Estimates, from a fitted model

# ML-estimated Young's modulus [GPa]; ML-estimated incompressibility [GPa]; ML-estimated formation enthalpy [eV/atom]; ML-estimated T_m [K]
La2C2.7131N0.2359 is 111, 90, -0.44, 1900
Mg2.99Y0.01Sb1.69Bi0.31 is 39.5, 41, -0.48, 1200
Hf0.04Nb0.96C0.94 is 467, 300, -0.73, 3700
RbAsO3 is 37.4, 28, -1.78, 930
triclinic Ga2(CoGe)3 (P-1) is 184, 140, -0.23, 1100
Ni0.18Rh1.82 (Fm-3m) is 334, 250, 0.01, 1900
AlIr3O is 287, 290, -0.82, 1800
Ti0.17Nb0.83N is 445, 310, -1.32, 2700
Ta0.33Fe0.335Pd0.0503Al0.2848 is 247, 200, -0.36, 1700
Al3TmC3 is 300, 160, -0.51, 2300
Tb2PtTe2S2O14 (P-1) is 69, 49, -1.98, 1100
TaFe3O7 is 201, 180, -2.12, 1800
TaNbSc2O8 is 209, 190, -3.44, 2200
HfNbTaTiPrC5 is 360, 210, -0.79, 2900
HfNbZrTiVC5 is 429, 240, -0.85, 2900
SrSnN2 (Pna21) is 123, 100, -0.54, 1700
Ge0.6Pt0.4 is 124, 150, -0.38, 1200
Mg0.8Mn0.2Rh3C0.887 is 204, 210, -0.28, 1500
Er0.95Dy0.05P2 (P6/mmm) is 135, 90, -1.15, 1700
Ti2Pd0.6Ga0.4C is 221, 170, -0.79, 2000
Re0.24Mo0.76C is 555, 370, -0.19, 2700
HfScNbC3 is 401, 230, -0.91, 3200
ScCl2 is 39.1, 25, -2.21, 1000
Ca2.87Tb2.13Ge4 is 102, 62, -0.84, 1800